Compound; Functional; Remark; Result
R-3c Al6Ge5(10-11) on P31c Si3N4(10-10); ML-r2SCAN+rVV10 with HSE06 band edges; -; valence band discontinuity ΔEv (positive if higher in Al6Ge5) 2.28 eV
KTbS2(0001) covered by hexagonal MoTe2(0001), coincidence cell 2; ML-r2SCAN+rVV10 with HSE06 band edges; 4f levels left out; valence band discontinuity ΔEv (positive if higher in MoTe2) -0.68 eV
I-4 ZnGa2S4(100) on R-3m CdCN2(01-12); ML-r2SCAN+rVV10 with HSE06 band edges; -; valence band discontinuity ΔEv (positive if higher in ZnGa2S4) -2.23 eV
CaSe(100) covered by RuGe(110), coincidence cell 2; ML-r2SCAN+rVV10 with HSE06 band edges; -; valence band discontinuity ΔEv (positive if higher in RuGe) 1.33 eV
trigonal SiO2(10-11) covered by KLaS2(0001), coincidence cell 2; ML-r2SCAN+rVV10 with HSE06 band edges; -; valence band discontinuity ΔEv (positive if higher in KLaS2) 5.95 eV
CaGeN2(001) covered by MgIn2S4(100); ML-r2SCAN+rVV10 with HSE06 band edges; -; valence band discontinuity ΔEv (positive if higher in MgIn2S4) -0.39 eV
RbDyO2(10-14) covered by Mg2GeO4(110); ML-r2SCAN+rVV10 with HSE06 band edges; 4f levels left out; valence band discontinuity ΔEv (positive if higher in Mg2GeO4) -1.75 eV
trigonal La2O3(0001) covered by CdZnTe2(100) [zincblende (110)]; ML-r2SCAN+rVV10 with HSE06 band edges; -; valence band discontinuity ΔEv (positive if higher in CdZnTe2) 1.83 eV
HfS3(001) covered by AlGaAs2(001) [zincblende (100)]; ML-r2SCAN+rVV10 with HSE06 band edges; -; valence band discontinuity ΔEv (positive if higher in AlGaAs2) 1.64 eV
CdTe(110) covered by cubic PbTiO3(110); ML-r2SCAN+rVV10 with HSE06 band edges; -; valence band discontinuity ΔEv (positive if higher in PbTiO3) -1.40 eV
ilmenite-type CaSnO3(0001) covered by cubic CuI(110); ML-r2SCAN+rVV10 with HSE06 band edges; -; valence band discontinuity ΔEv (positive if higher in CuI) 1.40 eV
cubic GaN(110) covered by zinc-blende BN(110), coincidence cell 3; ML-r2SCAN+rVV10 with HSE06 band edges; -; valence band discontinuity ΔEv (positive if higher in BN) -0.18 eV
LiAlGe(110) covered by TeO2(101), coincidence cell 2; ML-r2SCAN+rVV10 with HSE06 band edges; -; valence band discontinuity ΔEv (positive if higher in TeO2) -3.08 eV
SnNb2O6(100) covered by Cu3TaTe4(100); ML-r2SCAN+rVV10 with HSE06 band edges; -; valence band discontinuity ΔEv (positive if higher in Cu3TaTe4) 0.92 eV
In2O3(100) covered by Y3TaO7(010), coincidence cell 2; ML-r2SCAN+rVV10 with HSE06 band edges; -; valence band discontinuity ΔEv (positive if higher in Y3TaO7) 0.65 eV
SrZn2As2(10-11) covered by Bi2O2S(110); ML-r2SCAN+rVV10 with HSE06 band edges; -; valence band discontinuity ΔEv (positive if higher in Bi2O2S) -1.87 eV
Si2CN4(100) covered by Pb2O3(100); ML-r2SCAN+rVV10 with HSE06 band edges; -; valence band discontinuity ΔEv (positive if higher in Pb2O3) 0.14 eV
trigonal GeO2(10-10) covered by SiSe2(110); ML-r2SCAN+rVV10 with HSE06 band edges; -; valence band discontinuity ΔEv (positive if higher in SiSe2) 2.67 eV
P42/nmc HfO2(100) on F-43m AlSb(111)B; ML-r2SCAN+rVV10 with HSE06 band edges; -; valence band discontinuity ΔEv (positive if higher in HfO2) -4.19 eV
InBr(110) covered by TlInSe2(110); ML-r2SCAN+rVV10 with HSE06 band edges; -; valence band discontinuity ΔEv (positive if higher in TlInSe2) -0.24 eV
LaBO3(100) covered by CaSnF6(01-12); ML-r2SCAN+rVV10 with HSE06 band edges; -; valence band discontinuity ΔEv (positive if higher in CaSnF6) -3.40 eV
WO3(001) covered by CaP(10-10); ML-r2SCAN+rVV10 with HSE06 band edges; -; valence band discontinuity ΔEv (positive if higher in CaP) 2.10 eV
I41/amd HfSiO4(100) on C2/c LuNbO4(010); ML-r2SCAN+rVV10 with HSE06 band edges; -; valence band discontinuity ΔEv (positive if higher in HfSiO4) -0.16 eV
LiAlGe(100) covered by TiS3(001); ML-r2SCAN+rVV10 with HSE06 band edges; -; valence band discontinuity ΔEv (positive if higher in TiS3) -0.60 eV
F-43m InP(100) on F-43m InP(100), fit 2; ML-r2SCAN+rVV10 with HSE06 band edges; -; valence band discontinuity ΔEv (positive if higher in the film) -0.01 eV
TlI(010) covered by SrH2(100); ML-r2SCAN+rVV10 with HSE06 band edges; -; valence band discontinuity ΔEv (positive if higher in SrH2) -0.55 eV
RbCaF3(100) covered by BeSe(110); ML-r2SCAN+rVV10 with HSE06 band edges; -; valence band discontinuity ΔEv (positive if higher in BeSe) 3.78 eV
Fm-3m Na2S(111) on F-43m GaAs(100), fit 2; ML-r2SCAN+rVV10 with HSE06 band edges; -; valence band discontinuity ΔEv (positive if higher in Na2S) -2.04 eV
I-43m Li3NbO4(100) on R3m BaTiO3(11-20); ML-r2SCAN+rVV10 with HSE06 band edges; -; valence band discontinuity ΔEv (positive if higher in Li3NbO4) 0.02 eV
RbTmS2(0001) covered by AlInAs2(100) [zincblende (110)]; ML-r2SCAN+rVV10 with HSE06 band edges; 4f levels left out; valence band discontinuity ΔEv (positive if higher in AlInAs2) -0.94 eV
NaBr(100) covered by ZnO(10-10); ML-r2SCAN+rVV10 with HSE06 band edges; -; valence band discontinuity ΔEv (positive if higher in ZnO) 0.58 eV
P-3m1 Rb2PtC2(10-10) on I-42d CuGaSe2(103), fit 2; ML-r2SCAN+rVV10 with HSE06 band edges; -; valence band discontinuity ΔEv (positive if higher in Rb2PtC2) 0.95 eV